Calculated results with some random noise added

- bulk 2H-WS2, C on S's site next to O on S's site: approximate HSE06 (remark: C_S–O_S(-1) has its parts in two layers) binding energy (attraction positive) for C_S(-1) + O_S(0) → C_S–O_S(-1) -0.13 eV
- m-HfO2, complex of the F interstitial and substitutional N on the O site at nearest-neighbour separation: approximate HSE06 (remark: N_O–F_i(0) can rearrange into a lower defect; N_O–F_i can rearrange into a lower defect; F_i can rearrange into a lower defect) association energy for N_O(+1) + F_i(-1) → N_O–F_i(0) 1.5 eV
- rock-salt MgO, Ga_Mg-Sc_Mg pair: approximate HSE06 binding energy (positive if they attract) (Ga_Mg(+1) + Sc_Mg(+1) → Ga_Mg–Sc_Mg(+2)) -0.73 eV
- hexagonal GaN, Si substituting for Ga next to the Fe-on-Ga substitution: approximate HSE06 binding energy of the complex formed via Fe_Ga(-1) + Si_Ga(+1) → Fe_Ga–Si_Ga(0) 0.7 eV
- monoclinic ZrO2 (space group P21/c), F at an O site next to Hf in place of one Zr atom: approximate HSE06 binding energy for all-neutral constituents 0.05 eV
- β-Ga2O3, sulfur in place of one oxygen atom paired with zinc on the gallium site: approximate HSE06 (remark: S_O–Zn_Ga(+5) can rearrange into a lower defect; S_O–Zn_Ga(+5) has rearranged away from the named sites; S_O–Zn_Ga(+5) may not be converged; the host may rearrange around S_O–Zn_Ga(+5); S_O(+4) may not be converged; the host may rearrange around S_O(+4)) binding energy for S_O(+4) + Zn_Ga(+1) → S_O–Zn_Ga(+5) 3.11 eV
- diamond-cubic Ge, substitutional B on the Ge sublattice next to an extra, interstitial O atom: approximate HSE06 charge-conserving binding energy for B_Ge(-1) + O_i(0) → B_Ge–O_i(-1) 1.15 eV
- silicon, nearest-neighbor pair of antimony substituting for silicon and substitutional gold on the silicon sublattice: approximate HSE06 energy released by the reaction Au_Si(-1) + Sb_Si(+1) → Au_Si–Sb_Si(0) 0.64 eV
- 4H-SiC, V_C-V_Si pair: approximate HSE06 (remark: v_Si can rearrange into a lower defect) binding energy of the neutral pair 4.39 eV
- sinoite (Si2N2O), nearest-neighbour pair of substitutional C on the N site and a single O vacancy: approximate HSE06 binding energy (positive if they attract) (C_N(-1) + v_O(-1) → C_N–v_O(-2)) -0.56 eV
- zinc-blende InP, tin atom occupying an indium site next to tin at an indium site: approximate HSE06 binding energy (positive if they attract) (Sn_In(+1) + Sn_In(+1) → Sn_In–Sn_In(+2)) -0.21 eV
- corundum (Al2O3), nearest-neighbor pair of a Ga atom occupying an Al site and Ca substituting for Al: approximate HSE06 binding energy of the 0 complex 0.62 eV
- rutile TiO2, nearest-neighbour pair of substitutional F on the O site and the Nb-on-Ti substitution: approximate HSE06 (remark: sensitive to the host's soft mode) stabilization energy of the pair in F_O(0) + Nb_Ti(+1) → F_O–Nb_Ti(+1) -0.22 eV
- wurtzite ZnO, Sn substituting for Zn directly beside substitutional Ga on the Zn site: approximate HSE06 energy lowering upon pairing, Ga_Zn(+1) + Sn_Zn(+1) + e⁻ → Ga_Zn–Sn_Zn(+1) 0.46 eV
- litharge-type SnO, nearest-neighbour pair of substitutional K on the Sn site and Y occupying one Sn site: approximate HSE06 binding energy (Fermi level at mid-gap) 0.38 eV
- HfZrO4 (space group Pc), Ti_Hf-Y_Zr pair, an ordered alloy: approximate HSE06 binding energy (positive if they attract) (Ti_Hf(-1) + Y_Zr(-1) → Ti_Hf–Y_Zr(-2)) 0.22 eV
- C (space group Fd-3m), extra, interstitial C atom next to a C_i interstitial: approximate HSE06 fixed-charge binding energy for C_i(0) + C_i(0) → C_i–C_i(0) 6.93 eV
- β-Si3N4, C_N-C_Si complex: approximate HSE06 energy lowering upon pairing, C_N(+1) + C_Si(+1) → C_N–C_Si(+2) 0.7 eV
- wurtzite AlN, Hf_Al-O_N pair: approximate HSE06 pair binding energy for a Fermi level at the valence band's top -0.84 eV
- ZrSiO4 (space group I41/amd), N_O substitution paired with Y at a Zr site: approximate HSE06 binding energy (positive if they attract) (N_O(-1) + Y_Zr(-1) → N_O–Y_Zr(-2)) -0.69 eV
- hafnon, HfSiO4, empty Si lattice site as a nearest neighbour of P at a site normally held by Si: approximate HSE06 (remark: P_Si–v_Si can rearrange into a lower defect; v_Si can rearrange into a lower defect) binding energy (positive if they attract) (P_Si(+1) + v_Si(-1) → P_Si–v_Si(0)) 0.49 eV
- bixbyite In2O3, Mg atom occupying an In site paired with Zr replacing an In atom: approximate HSE06 energy released by the reaction Mg_In(0) + Zr_In(+1) → Mg_In–Zr_In(+1) 0.06 eV
- zinc-blende CdTe (space group F-43m), Ga_Cd-P_Te pair: approximate HSE06 neutral complex dissociation energy 2.52 eV
- zinc-blende GaP, N at a site normally held by P directly beside one Te atom in place of a host P atom: approximate HSE06 (remark: the host may rearrange around N_P–Te_P(-1)) energy released by the reaction N_P(0) + Te_P(+1) + 2 e⁻ → N_P–Te_P(-1) 0.3 eV